Q: What does ML-HSE06 give for Ba₂WO₅ (C2/c, monoclinic)?
A: The predicted direct gap E_g^dir is 4.10 eV.

Task: estimate the ML-r2SCAN+U+rVV10 result for LuCuO₃ (Pbcm, orthorhombic).
Answer: predicted direct gap E_g^dir 1.12 eV

Task: estimate the ML-HSE06 result for Y₂Ti₃Mo₅O₂₄ (P1, triclinic).
Answer: predicted direct gap E_g^dir 4.02 eV

Task: estimate the ML-r2SCAN result for NaSr₃SbO₆ (R3̄c, rhombohedral).
Answer: predicted direct gap E_g^dir 3.97 eV